README: all listed values are machine-learned estimates of what the stated method would give and should not be cited as calculations or measurements. Some random noise has been added.

When hafnium oxide (210) (polar orthorhombic hafnia structure) covered first with an amount of H equivalent to 2.33 ML and then with thallium (0001) (remark: not checked against measurements) is treated with estimated DFT-r2SCAN, the work of adhesion (energy per area to part the interface into relaxed surfaces, leaving the impurity where the energy is lower) is 0.2 J/m^2.
For Mo in an interstitial position next to Pd in an interstitial position in rhombohedral LaAlO3 (R-3c, no. 167), the pair binding energy for neutral pair from neutral constituents (positive means attraction) expected from estimated DFT-HSE06 is 0.92 eV.
The estimated DFT-HSE06 prediction for the total binding energy (neutral cluster relative to all its separate neutral parts, positive if bound) of a monovacancy with one As and two In substituted in its first shell in silicon is 4.8 eV.
The table lists the estimated DFT-HSE06 binding energy of the complex (neutral pair from neutral constituents, positive = bound) for interstitial O next to interstitial Pt in zinc-blende GaSb (F-43m) as about 0.6 eV.
The interstitial trapping energy obtained with estimated DFT-HSE06 for N at an interstitial site bound to the vacancy-dopant cluster SbV in diamond-cubic Ge (Fd-3m) (remark: all defects neutral) is about 2.84 eV.
Note on dinickel silicide (210) (Co2Si type) covered first with S at 8.1 atoms per nm² and then with iron (110) (remark: not checked against measurements): relaxed interfacial work of separation with estimated DFT-r2SCAN is about 0.80 J/m^2.
Estimated dopant segregation energy for C at a site normally held by Si sitting between the amorphous Ge0.3Si0.7O2 film and the silicon (001) surface (remark: an idealized interface; a learned potential made the glass) (estimated DFT-r2SCAN): -0.8 eV.
With estimated DFT-r2SCAN, the work of adhesion (energy per area to part the interface into relaxed surfaces, leaving the impurity where the energy is lower) for an interface holding 1.1e15 Cr atoms per square centimetre between cadmium (0001) and Al-ended aluminum diboride (0001) (aluminium diboride type) (remark: not checked against measurements) is 2.32 J/m^2.
